# Properties predicted by machine learning for known or invented materials

Calculations on tetragonal PtS(100) with an InSe(0001) [P6_3/mmc] overlayer with ML-r²SCAN+rVV10 (remark: this method failed a lab check) yield a separation work of 0.61 J m-2.

With ML-r²SCAN+rVV10, we obtain for tetragonal ZrO2(100) with a zinc-blende ZnTe(110) overlayer, coincidence cell 3 (remark: this method failed a lab check) a separation work of 0.56 J m-2.

With ML-r²SCAN+rVV10, we obtain for trirutile ZnSb2O6(100) with a tetragonal Hf3Ge(100) overlayer (remark: this method failed a lab check) a separation work of 5.47 J m-2.

Calculations on chalcopyrite AgAlTe2(110) with a trigonal BaMg2Bi2(0001) overlayer with ML-r²SCAN+rVV10 (remark: this method failed a lab check) yield a separation work of 0.57 J m-2.

With ML-r²SCAN+rVV10, we obtain for tetragonal MnPd(001) with a L21 Co2FeAl(110) overlayer (remark: this method failed a lab check) a separation work of 3.83 J m-2.

With ML-r²SCAN+rVV10, we obtain for tetragonal Cu2CdSnS4(001) with a tetragonal BiOCl(001) overlayer (remark: this method failed a lab check) a separation work of 0.35 J m-2.

Calculations on Cmc21 Bi2SiO5(100) on F-43m AlP(110) with ML-r²SCAN+rVV10 (remark: this method failed a lab check) yield a separation work of 2.06 J m-2.

With ML-r²SCAN+rVV10, we obtain for monoclinic GdNbO4(010) with a cubic Ni3Ge(111) overlayer (remark: this method failed a lab check) a separation work of 0.89 J m-2.

Calculations on Fm-3m CaF2(111) on P63/mmc WSe2(0001) with ML-r²SCAN+rVV10 (remark: this method failed a lab check) yield a separation work of 0.25 J m-2.

Calculations on cubic KZnF3(100) with a cubic V3Sb(110) overlayer with ML-r²SCAN+rVV10 (remark: this method failed a lab check) yield a separation work of 2.60 J m-2.

With ML-r²SCAN+rVV10, we obtain for orthorhombic Bi2TeO6(010) with an orthorhombic SrH2(001) overlayer (remark: this method failed a lab check) a separation work of 1.71 J m-2.

Calculations on C49 ZrSi2(010) with a β-ThCl4(100) overlayer with ML-r²SCAN+rVV10 (remark: this method failed a lab check) yield a separation work of 1.01 J m-2.

Calculations on orthorhombic TlF(100) with a hexagonal C(0001) overlayer with ML-r²SCAN+rVV10 (remark: this method failed a lab check) yield a separation work of 0.29 J m-2.

With ML-r²SCAN+rVV10, we obtain for trigonal SrMg2N2(10-11) with a monoclinic Li3TaO4(010) overlayer (remark: this method failed a lab check) a separation work of 1.15 J m-2.

With ML-r²SCAN+rVV10, we obtain for orthorhombic NiSi(001) with a β-Mn-type Mo3Al2C(100) overlayer (remark: this method failed a lab check) a separation work of 3.88 J m-2.

With ML-r²SCAN+rVV10, we obtain for cubic GaP(110) with a tetragonal InGaAs2(001) [zincblende (100)] overlayer (remark: this method failed a lab check) a separation work of 0.81 J m-2.